Machine-learning estimates, not calculations

ML-predicted r2SCAN+rVV10 gives HfMo<sub>2</sub>(111) deposited on SrTiO<sub>3</sub>(100) (remark: this method failed a lab check: work of separation) a work of separation W<sub>sep</sub> of 2.68 J m⁻².

ML-predicted r2SCAN+rVV10 predicts that TiTc(110) deposited on K<sub>3</sub>Bi(10-10) (remark: this method failed a lab check: work of separation) has a work of separation W<sub>sep</sub> of 0.85 J m⁻².

ML-predicted r2SCAN+rVV10 predicts that bcc W(100) deposited on ZrB<sub>2</sub>(10-11) has a work of separation W<sub>sep</sub> of 4.77 J m⁻².

ML-predicted r2SCAN+rVV10 predicts that Im-3m V(110) on I4/mmm Gd2BiO2(001) has a work of separation W<sub>sep</sub> of 2.97 J m⁻².

ML-predicted r2SCAN+rVV10 gives RuSb<sub>2</sub>(101) deposited on CaO(100) a work of separation W<sub>sep</sub> of 0.73 J m⁻².

ML-predicted r2SCAN+rVV10 gives the Ag(001)/C-terminated WC(0001) interface (remark: this method has passed no lab check, and failed one on pairs that react) a work of separation W<sub>sep</sub> of 2.57 J m⁻².

ML-predicted r2SCAN+rVV10 gives Li(110) deposited on YZn(110) a work of separation W<sub>sep</sub> of 1.49 J m⁻².

ML-predicted r2SCAN+rVV10 predicts that NbAs(101) deposited on Mo<sub>2</sub>C(101) has a work of separation W<sub>sep</sub> of 3.94 J m⁻².

ML-predicted r2SCAN+rVV10 gives Ti<sub>8</sub>C<sub>5</sub>(01-12) deposited on Zr<sub>3</sub>AlN(021) a work of separation W<sub>sep</sub> of 3.37 J m⁻².

ML-predicted r2SCAN+rVV10 predicts that Mo<sub>3</sub>Ge(100) deposited on HoHg(100) has a work of separation W<sub>sep</sub> of 3.36 J m⁻².

ML-predicted r2SCAN+rVV10 predicts that Fe<sub>3</sub>Si(111) deposited on La<sub>2</sub>O<sub>2</sub>Te(101) (remark: this method failed a lab check: work of separation) has a work of separation W<sub>sep</sub> of 1.63 J m⁻².

ML-predicted r2SCAN+rVV10 gives Al3Sc(111) on O-ended PdCoO2(0001) (delafossite structure) (remark: this method has passed no lab check, and failed one on pairs that react) a work of separation W<sub>sep</sub> of 4.47 J m⁻².

ML-predicted r2SCAN+rVV10 gives F-43m NbFeSb(110) on Pnma LaYO3(100) a work of separation W<sub>sep</sub> of 2.13 J m⁻².

ML-predicted r2SCAN+rVV10 gives Ni<sub>5</sub>Ge<sub>3</sub>(100) deposited on PtSi(100) a work of separation W<sub>sep</sub> of 3.53 J m⁻².

ML-predicted r2SCAN+rVV10 predicts that Hf<sub>2</sub>S(0001) deposited on Ir<sub>3</sub>Ge<sub>7</sub>(110) has a work of separation W<sub>sep</sub> of 3.7 J m⁻².

ML-predicted r2SCAN+rVV10 gives Nb(110) deposited on Lu(10-11) a work of separation W<sub>sep</sub> of 3.3 J m⁻².

ML-predicted r2SCAN+rVV10 gives the Nb(110)/WSi<sub>2</sub>(001) interface (remark: this method has passed no lab check, and failed one on pairs that react) a work of separation W<sub>sep</sub> of 4.42 J m⁻².

ML-predicted r2SCAN+rVV10 predicts that RbHoS<sub>2</sub>(0001) deposited on InSiTe<sub>3</sub>(0001) has a work of separation W<sub>sep</sub> of 0.27 J m⁻².

ML-predicted r2SCAN+rVV10 predicts that SrWO<sub>4</sub>(101) deposited on ZnGeAs<sub>2</sub>(101) has a work of separation W<sub>sep</sub> of 0.43 J m⁻².

ML-predicted r2SCAN+rVV10 gives ZrB<sub>12</sub>(111) deposited on CoPt(001) a work of separation W<sub>sep</sub> of 5.62 J m⁻².

ML-predicted r2SCAN+rVV10 predicts that YAg(110) deposited on Gd<sub>2</sub>BiO<sub>2</sub>(101) has a work of separation W<sub>sep</sub> of 1.95 J m⁻².

ML-predicted r2SCAN+rVV10 gives Zr<sub>9</sub>S<sub>2</sub>(001) deposited on Ca<sub>4</sub>P<sub>2</sub>O(001) (remark: this method failed a lab check: work of separation) a work of separation W<sub>sep</sub> of 1.76 J m⁻².

ML-predicted r2SCAN+rVV10 gives the La(111)/CaZrO<sub>3</sub>(001) interface (remark: this method failed a lab check: a work of adhesion's change between two substrates) a work of separation W<sub>sep</sub> of 1.39 J m⁻².

ML-predicted r2SCAN+rVV10 gives ZrGe<sub>2</sub>(001) deposited on Zr<sub>5</sub>Te<sub>4</sub>(110) a work of separation W<sub>sep</sub> of 1.72 J m⁻².

ML-predicted r2SCAN+rVV10 predicts that Ni<sub>3</sub>N(0001) deposited on WSi<sub>2</sub>(001) has a work of separation W<sub>sep</sub> of 4.89 J m⁻².

ML-predicted r2SCAN+rVV10 gives ZrPtGe(101) deposited on Au(100) a work of separation W<sub>sep</sub> of 2.56 J m⁻².

ML-predicted r2SCAN+rVV10 predicts that Pbam Y4C5(100) on Fm-3m ZrO2(111) (remark: this method failed a lab check: work of separation) has a work of separation W<sub>sep</sub> of 1.52 J m⁻².

ML-predicted r2SCAN+rVV10 predicts that Ni<sub>3</sub>P(100) deposited on YGe<sub>3</sub>(010) has a work of separation W<sub>sep</sub> of 3.16 J m⁻².

ML-predicted r2SCAN+rVV10 gives K<sub>3</sub>AuO(110) deposited on ZnSe<sub>2</sub>(110) a work of separation W<sub>sep</sub> of 1.05 J m⁻².

ML-predicted r2SCAN+rVV10 gives bcc W(100) deposited on RbLaSe<sub>2</sub>(0001) (remark: this method failed a lab check: work of separation) a work of separation W<sub>sep</sub> of 0.28 J m⁻².

ML-predicted r2SCAN+rVV10 gives Au(110) deposited on Ni<sub>3</sub>Sn<sub>4</sub>(001) a work of separation W<sub>sep</sub> of 2.25 J m⁻².

ML-predicted r2SCAN+rVV10 gives NbPd<sub>3</sub>(001) deposited on KBrO<sub>3</sub>(11-20) (remark: this method failed a lab check: work of separation) a work of separation W<sub>sep</sub> of 5.26 J m⁻².